# A fitted model's guesses for real and hypothetical materials (not first-principles results)

ML-r²SCAN predicts that LaBSe2S [C2] (at 300 K) has an isotopically pure κph of 1.19 W m-1 K-1.

ML-r²SCAN gives a largely disordered LaTc/HfO₂ gate stack (remark: a learned potential made the glass) a work of adhesion Wad for rigid separation of 3.43 J m⁻².

ML-r²SCAN+rVV10 predicts that AsSe₃ [R3m] has an effective mass of holes of 1.05 m₀.

ML-r²SCAN+rVV10 with HSE06 band edges predicts that an orthorhombic Ba₂ZnAs₂(010)/hexagonal WSe₂(0001) junction has a hole barrier from Ba₂ZnAs₂ into WSe₂ of 1.03 eV.

ML-r²SCAN+rVV10 gives Sr₂PtIn₂As₃ (101̄0) [P6̄m2] a WF of 3.72 eV.

ML-r²SCAN+rVV10 gives the interface between AgMg(110) and WO₃(1̄01) (remark: this method failed a lab check) an ideal work of separation of 1.41 J m⁻².

ML-r²SCAN predicts that a LuTl/HfO₂ gate stack (remark: a learned potential made the glass) has a work of adhesion Wad for rigid separation of 2.85 J m⁻².

ML-r²SCAN+U+rVV10 gives CeTiCdRhCl11 [C2] an electron band mass of 18.5 m₀.

ML-r²SCAN gives Hf₂Zr₂C (100) [P4/mmm] an E_surf of 1.75 J m⁻².

ML-HSE06 predicts that CsHg₂Br₄ (101̄) [P1] (from the bulk band edges) has an ionization potential of 6.67 eV.

ML-r²SCAN+rVV10 predicts that the interface between Zn(0001) and HfGeO₄(001) (remark: this method failed a lab check) has an ideal work of separation of 0.46 J m⁻².

ML-HSE06 predicts that ZnLaMnN₄ [P2₁/m] has an ε∞ of 6.82.